Properties predicted by machine learning

According to ML-DFT (r2SCAN), La₄Ni₉GePt₂ in I4/mmm has a ρλ along the worst axis of 52 ×10⁻¹⁶ Ω m².
At the ML-hybrid DFT (HSE06) level, Sr₃Si₆O₉N₄ in P3 shows an electronic polarizability volume of 28.3 Å³ per formula unit.
At the ML-DFT (r2SCAN) level, TiGePt2 in P-62m shows a formation energy per atom including spin-orbit coupling of -0.72 eV atom⁻¹.
At the ML-r²SCAN and HSE06 level, RuBa₄O₆ in R3̄c shows an absolute infrared intensity of the most intense band of 2247 km/mol.
According to ML-r²SCAN+rVV10, BaCaAu4Bi2 in Cm has an absorptive part of the interband relative permittivity at 1.5 eV of 23.0.
At the ML-r²SCAN+rVV10 shifted to the HSE06 gap level, Ga₂MgTe₂S₂ in C2 shows a Vd of 9.7.
According to ML-DFT (r2SCAN), Rh₄Fe₅Ge in P4/mmm has a largest sphere-integrated spin magnetisation of 3.29 μ_B.
According to ML-DFT (r2SCAN), ScZnNi7Sn4Au4 in R-3 has a volume-specific absorption cross-section σ_abs/V of a small sphere in H₂O (400–700 nm) of 16.6 μm²/μm³.
At the ML-DFT (r2SCAN) level, CaCu₃SeS₃ in Cm shows a binding energy per atom relative to free atoms (SOC included) of 3.83 eV atom⁻¹.
According to ML-r²SCAN with HSE06 band edges, NbSn2 on 6H-SiC(000-1) (remark: this method failed a lab check) has a barrier height ΦBp of 1.20 eV.
According to ML-r²SCAN+rVV10, Ba4Ag2As2SeS in P-3m1 has a volume per atom of 30.2 Å^3/atom.
According to ML-DFT (r2SCAN), Ti5B4 in P63/mcm has a real relative permittivity (n² − k²) at 633 nm of 4.2.
According to ML-r²SCAN+rVV10, GaLiRb₂As₂ in Ibam has an energy difference between the first and second conduction bands of 0.21 eV.
According to ML-r²SCAN with HSE06 band edges, a nitrogen substitutional on oxygen in SnSi₃O₈ in Immm (remark: further charges may be stable) has a donor level (+/0) below Ec of 4.44 eV.
At the ML-r²SCANh level, Nb₁₆VLi₁₅O₄₈ in P1̄ shows an estimated energy gap including spin-orbit interaction of 1.65 eV.
According to ML-r²SCAN+rVV10, PuTe₂Sc₄ in C2/m has a net magnetization of 0.001 μB per atom.